Machine-learning estimates, not calculations

| formula | method | remark | W_sep [J/m2] |
|---|---|---|---|
| cubic MgRh2O4 (110)/tetragonal germanium dioxide (100) | ML-r²SCAN+rVV10 | - | 1.5 |
| cubic cobalt chromite (100)/perovskite praseodymium scandate (100) | ML-r²SCAN+rVV10 | - | 2.4 |
| L12 ScRh3 (110)/cubic lanthanum nitride (100) | ML-r²SCAN+rVV10 | this method failed a lab check: work of separation | 3.1 |
| cubic iridium (110)/rock-salt terbium arsenide (100) | ML-r²SCAN+rVV10 | - | 3.2 |
| skutterudite iridium triarsenide (110)/cubic cesium lead bromide (110) | ML-r²SCAN+rVV10 | - | 0.8 |
| hexagonal Pt2B (0001)/bcc lithium (111) | ML-r²SCAN+rVV10 | - | 3 |
| hexagonal SrAg5 (0001)/trigonal dititanium oxide (10-10) | ML-r²SCAN+rVV10 | - | 2.9 |
| rock-salt potassium fluoride (100)/cubic lithium chloride (100) | ML-r²SCAN+rVV10 | - | 0.3 |
| tetragonal cobalt distannide (110)/orthorhombic zirconium digermanide (010) | ML-r²SCAN+rVV10 | - | 2 |
| tetragonal molybdenum dioxide (100)/L12 trinickel silicide (110) | ML-r²SCAN+rVV10 | - | 2.2 |
| tetragonal zirconium dihydride (101)/MAX-phase Ti2GaN (0001) | ML-r²SCAN+rVV10 | - | 3.3 |
| P63/mmc Mg(0001) on P21/m Ir4Si5(100) | ML-r²SCAN+rVV10 | - | 2.1 |
| P21/c Ca3WO6(10-1) on Fd-3m ZnGa2O4(110) | ML-r²SCAN+rVV10 | - | 2.4 |
| hexagonal tungsten carbide (10-10)/rhombohedral bismuth triiodide (01-12) | ML-r²SCAN+rVV10 | this method failed a lab check: work of separation | 0.5 |
| hexagonal ruthenium (10-11)/silica (001) (P4_12_12) | ML-r²SCAN+rVV10 | this method failed a lab check: work of separation | 2.3 |
| P42/mnm RuO2(110) on I-42d CdSnAs2(100) | ML-r²SCAN+rVV10 | this method failed a lab check: work of separation | 1.2 |
| P4/mmm FePd(101) on P42/mnm MgSb2O6(101) | ML-r²SCAN+rVV10 | this method failed a lab check: work of separation | 1.9 |
| P21/m Nb2Se3(10-1) on F-43m NdPdBi(110) | ML-r²SCAN+rVV10 | this method failed a lab check: work of separation | 1 |
| rhombohedral magnesium cyanamide (01-12)/rhombohedral La2GeI2 (0001) | ML-r²SCAN+rVV10 | - | 0.2 |
| cubic scandium fluoride (100)/chalcopyrite magnesium germanium arsenide (100) | ML-r²SCAN+rVV10 | - | 1.2 |
| Immm RbO(011) on P-3m1 SrMg2Bi2(0001) | ML-r²SCAN+rVV10 | - | 0.5 |
| rhodium (111)–dititanium nitride (101) interface | ML-r²SCAN+rVV10 | this method has passed no lab check, and failed one on pairs that react | 4.4 |
| hexagonal holmium (0001)/orthorhombic Cu3Sn (100) | ML-r²SCAN+rVV10 | - | 2.8 |
| cubic yttrium dihydride (111)/cubic trivanadium silicide (111) | ML-r²SCAN+rVV10 | - | 2.8 |